Machine-learning estimates, not calculations

Pt (001) deposited on CoO-terminated delafossite-structured PtCoO2 (01−11) | surrogate r²SCAN+rVV10 (remark: this method has passed no lab check, and failed one on pairs that react) | work of separation 2.9 J/m²
P63/mmc Os(0001) on Pa-3 PdSb2(111) | surrogate r²SCAN+rVV10 | work of separation 3 J/m²